# Learned estimates of DFT results for known or invented materials (not simulated directly)

ML-r2SCAN+rVV10 run on melt-quenched amorphous In2O3–Y2O3 (90 mol% In2O3, 10 mol% Y2O3) (remark: a learned potential made the glass) finished: formation energy = -1.98 eV/atom
ML-r²SCAN run on a-SiO2/a-HfO2 (oxide layer: 75% Ti + 25% Po) (remark: a learned potential made the glass; this method failed a lab check; the HfO2 is largely crystalline) finished: threshold shift = -0.568 V
ML-r²SCAN run on Th2Sc3Si4 (P41212) finished: shear modulus = 57 GPa
ML-r²SCAN run on CdV on amorphous HfSiO4 (remark: a learned potential made the glass; this method failed a lab check) finished: effective work function = 4.00 eV
ML-r2SCAN and HSE06 run on F1 O6 Pa1 Se2 (C2/c, no. 15) finished: static permittivity = 10.4
ML-r2SCAN+U and HSE06 run on Cl2 Co1 I2 O9 W1 (R-3, no. 148) finished: static permittivity = 11.2
ML-r²SCAN run on FrMgVO4 (Pna21) finished: electronic permittivity by r2SCAN = 2.87
ML-HSE06 + SOC run on Hg0.375Cd0.125Mg0.5Te/Cd0.75Mg0.25Te on CdTe(001) (remark: this method failed a lab check) finished: hole barrier from the first layer into the second = 0.05 eV
ML-r2SCAN+rVV10 run on Pb(111) on ThO2(111) (fluorite structure) (remark: this method failed a lab check) finished: work of separation = 0.46 J/m²
ML-r2SCAN and r2SCAN+rVV10 run on Mo1 O6 Sb2 (C2/m, no. 12) finished: electronic permittivity = 5.72
ML-r2SCAN+rVV10 run on melt-quenched amorphous BaO–Ta2O5 (75.8 mol% BaO, 24.2 mol% Ta2O5) (remark: a learned potential made the glass) finished: density = 6.32 g/cm³
ML-r²SCAN run on PbZr4O (C2/c), (331) surface finished: work function = 3.53 eV
ML-r²SCAN run on Cl4 Ga1 Na1 (001) surface (P2_1/c, no. 14), from the bulk band edges finished: ionization potential = 8.32 eV
ML-r²SCAN run on Rh5GaAl6 (C2/m) finished: energy of formation = -0.95 eV per atom
ML-r²SCAN run on As14 Be6 Co1 Ge3 Si3 (I-4, no. 82) finished: mean linear thermal expansion at 300 K = 5.9 ppm/K
ML-r2SCAN+U run on F6 Hg3 Se2 V1 (C2/m, no. 12), absolute temperature 300 K finished: isotopically pure lattice thermal conductivity = 1.11 W/(m K)
ML-r²SCAN run on As2 Nb1 Si2 Ti1 (P4mm, no. 99) finished: bulk modulus = 147 GPa
ML-r2SCAN+rVV10 with HSE06 band edges run on Sb(01-12)/1L-GeSe junction (remark: this method failed a lab check) finished: electron barrier = 1.02 eV
ML-r2SCAN+rVV10 run on bilayer ZrTe5 (remark: this method failed a lab check) finished: work of separation = 0.270 J/m²
ML-r2SCAN+rVV10 run on Ti(0001)/1L-WSe2 junction finished: unrelaxed work of separation = 1.61 J/m²
ML-r2SCAN+rVV10 run on As16 Bi31 Cl1 Mo1 S31 (Pm, no. 6) finished: energy of formation = -0.29 eV per atom
ML-r2SCAN+rVV10 run on amorphous Cu57Al30Sc13 oxynitride with 15% N (remark: a learned potential made the glass) finished: Young's modulus = 103 GPa
ML-r²SCAN run on crystalline Ta3Tc on amorphous Al2O3 (remark: a learned potential made the glass) finished: unrelaxed work of separation = 3.10 J/m²
ML-r2SCAN with HSE06 band edges run on B4 Ca1 O7 (Pmn2_1, no. 31), O-site N (N_{O}) (remark: further charges may be stable) finished: transition level above valence band (0/-1) = 2.50 eV
ML-r2SCAN+rVV10 run on W4SiSb8 (F-43m) finished: shear modulus = 65 GPa
ML-HSE06 + SOC run on AlAsP (37.5% P)/GaP heterojunction (substrate: InP(001)) (remark: this method failed a lab check) finished: hole barrier from the first layer into the second = -0.41 eV
ML-HSE06 + SOC run on In0.5Al0.5As0.6875P0.3125/Al0.75Ga0.25As0.5Sb0.5 on In0.5Al0.5As(001) (remark: this method failed a lab check) finished: hole barrier from the first layer into the second = -0.45 eV
ML-HSE run on Rb2TeSe2 (I41md), (110) surface, from the bulk band edges finished: ionization potential = 4.41 eV
ML-r2SCAN+rVV10 with HSE06 band edges run on cubic Si(110) covered by cubic SrN2O6(100), coincidence cell 2 finished: valence offset (film less substrate) = -4.63 eV
ML-r²SCAN run on crystalline Hf3Be on amorphous HfO2 (remark: a learned potential made the glass; this method failed a lab check) finished: effective work function = 3.55 eV
an ML model of a dielectric-dependent hybrid + SOC run on β-AlIn0.25Ga0.75O3/β-Al0.5In0.25Ga1.25O3 heterojunction (substrate: β-In0.25Ga1.75O3(010)) (remark: this method failed a lab check) finished: electron barrier from the first layer into the second = -0.37 eV
ML-r²SCAN run on melt-quenched amorphous HfO2–P2O5–Nb2O5–ZrO2 (67.9 mol% HfO2, 13 mol% P2O5, 10.5 mol% Nb2O5, 8.6 mol% ZrO2) (remark: a learned potential made the glass) finished: static dielectric constant = 14.6